Rough figures, taken from calculations and perturbed at random

At the approximate HSE06 level, a complex of a Ba atom occupying a Hf site and a Cu atom at an interstitial site in monoclinic HfO2 [P21/c] shows a ε(-1/-3) − E_V of 5.64 eV.

According to approximate HSE06, a gallium atom occupying a hafnium site next to tungsten at a hafnium site in HfZrO4 [Pc] (an ordered alloy) (remark: a level of Ga_Hf–W_Hf may be missing) has a transition level above valence band (+2/+1) of 0.57 eV.

According to approximate HSE06, F on S's site next to F on S's site in 2H-MoS2 [P63/mmc] has a ε(0/-1) above the valence band maximum of 0.49 eV.

At the approximate HSE06 level, N on S's site next to O on S's site in 2H-WS2 (remark: N_S–O_S(0) has its parts in two layers) shows an energy of the 0/-1 transition above the valence band top of 0.07 eV.